Surrogate-model predictions

Within ML-HSE06, a nearest-neighbor pair of a Ni_i interstitial and Sr in place of one Hf atom in monoclinic HfO2 (space group P21/c) is found to have a defect-pair binding energy for Sr_Hf(0) + Ni_i(+2) → Sr_Hf–Ni_i(+2) of 1 eV.
Within ML-estimated HSE06, the Ti_Si substitutional defect immediately neighbouring substitutional Au on the Si site in silicon is found to have a binding energy associated with Au_Si(0) + Ti_Si(0) → Au_Si–Ti_Si(0) of 0.65 eV.
Within surrogate HSE06, Ca on Ga's site next to a vacancy of Ga in β-Ga2O3 is found to have a pair binding energy at total charge -3 of -0.2 eV.
Within surrogate HSE06, the Ge_C-Ru_C pair in 4H-SiC (space group P63mc) is found to have a binding energy for E_F pinned at the valence band's top of -0.22 eV.
Substitutional Ga on the Zr sublattice next to Si on the O site in HfZrO4 (space group Pc) (an ordered alloy) was studied in estimated HSE06, where its binding energy for E_F pinned at the conduction band's bottom equals 0.31 eV.
Within ML-predicted HSE06, substitutional As on the Ge sublattice paired with a Cl_O substitution in rutile GeO2 is found to have a binding energy of the pair in charge state 0 of 0.96 eV.
Within ML-predicted HSE06, Ga substituting for Mg next to substitutional Sr on the Mg sublattice in rock-salt MgO is found to have a charge-neutral pair binding energy of 0.14 eV.
Y on Zr's site next to interstitial Li in monoclinic ZrO2 was studied in ML-HSE06, where its binding energy for all-neutral constituents equals 4.88 eV.
C on the Si site paired with Zn at a Si site in α-quartz SiO2 (space group P3221) was studied in ML-estimated HSE06, where its binding energy (positive if they attract) (C_Si(0) + Zn_Si(0) → C_Si–Zn_Si(0)) equals 1.32 eV.
Within ML-estimated HSE06, As on N's site next to Ba on Ga's site in wurtzite GaN is found to have a binding energy associated with As_N(0) + Ba_Ga(-1) → As_N–Ba_Ga(-1) of -0.19 eV.
Si on S's site next to Sr on Zn's site in zinc-blende ZnS was studied in estimated HSE06, where its binding energy for all-neutral constituents equals 0.21 eV.
Within estimated HSE06, Na at an interstitial site as a nearest neighbour of the C_P substitutional defect in zinc-blende InP (space group F-43m) is found to have a binding energy when E_F lies at the conduction band's bottom of 0.39 eV.
Within ML-predicted HSE06, Ti on Si's site next to Zn on Si's site in β-Si3N4 is found to have an equilibrium binding energy at the valence band's top of 0.35 eV.
Within ML-predicted HSE06, the Mg_Ce substitutional defect adjacent to one Si atom in place of a host Ce atom in fluorite CeO2 is found to have a binding energy evaluated at mid-gap of 0.44 eV.
Within surrogate HSE06, substitutional Mo on the Zn site as a nearest neighbour of the Ag_Zn substitutional defect in wurtzite ZnO is found to have an energy lowering upon pairing, Ag_Zn(0) + Mo_Zn(+2) → Ag_Zn–Mo_Zn(+2) of 1.04 eV.
Within ML-predicted HSE06, the In_La-Sr_La pair in hexagonal La2O3 (space group P-3m1) is found to have a fixed-charge binding energy (q = -1) of 0.13 eV.
Within ML-HSE06, La replacing an Al atom next to Sn on the Al site in α-Al2O3 (space group R-3c) is found to have a binding energy (positive if they attract) (La_Al(0) + Sn_Al(-1) + e⁻ → La_Al–Sn_Al(-2)) of 0.39 eV.
Within estimated HSE06, Ag on Hf's site next to a vacancy of O in zircon-type HfSiO4 is found to have a binding energy in the neutral charge state of 6.76 eV.
Within ML-HSE06, the Ga_Ti substitutional defect and S on the O sublattice on neighbouring sites in rutile TiO2 is found to have a binding energy (positive if they attract) (Ga_Ti(-1) + S_O(+2) → Ga_Ti–S_O(+1)) of 0.51 eV.
Within ML-HSE06, the nearest-neighbour configuration of Al at a site normally held by Ti and the Lu-on-Ti substitution in tetragonal SrTiO3 is found to have a Fermi-level-dependent binding energy at the conduction band's bottom of -0.12 eV.